Estimates for ideal, clean interfaces

Task: estimate the ML-r2SCAN+rVV10 result for P6/mmm LaGa2(10-12) on Im-3m Mo(100).
Answer: work of separation 3.78 J/m²

Q: What does ML-r2SCAN+rVV10 give for Pnma Ni2Si(100) on Fm-3m Al(111)?
A: The work of separation is 3.55 J/m².